Machine-learning estimates, not calculations

When a complex of iron replacing a beryllium atom and a F_i interstitial in wurtzite BeO is calculated with ML-predicted HSE06, the association energy for Fe_Be(+1) + F_i(-1) → Fe_Be–F_i(0) is 1.7 eV.